Within ML-DFT (r2SCAN), As1 C2 Nb4 P1 (P-6m2) is found to have an unscreened plasma frequency of 4.5 eV.